Formula & Space group & Functional & Shear modulus [GPa] \\
\hline
Ca2Au4GaIn3 & P-4m2 & ML-r2SCAN meta-GGA & 14.4 \\